Estimates from a network trained on simulations (not first-principles results):

formula & space group & functional & predicted band gap [eV] \\
\hline
Cs$_{6}$Ti$_{2}$O$_{7}$ & P2$_{1}$/c & ML-r²SCAN & 3.9 \\